Surrogate-model predictions

## monoclinic ZrO2 in P21/c, W on Zr's site next to interstitial N
estimated HSE06 hybrid DFT results
pair binding energy (positive = bound) for E_F at midgap: 1.24 eV

## m-HfO2, F substituting for O complexed with an interstitial Li atom (F_O–Li_i)
ML-HSE06 hybrid DFT results
pair binding energy (positive = bound) for E_F at the CBM: 0.57 eV

## β-Ga2O3, As diffusing interstitially, 1+ charge state
ML-estimated r2SCAN meta-GGA results
migration barrier: 0.51 eV

## low quartz (O2Si), Sn substituting for Si complexed with Y substituting for Si (Sn_Si–Y_Si)
estimated HSE06 hybrid DFT results
pair binding energy (positive = bound) for Sn_Si[−] + Y_Si[−] -> (Sn_Si–Y_Si)[2−]: -0.99 eV